Surrogate-model predictions

Calculations on a complex of Mg in place of one Zr atom and Mo substituting for Zr in monoclinic ZrO2 with ML-HSE06 (remark: shallow levels aren't counted) yield an energy of the -1/-2 transition above the valence band top of 3.71 eV.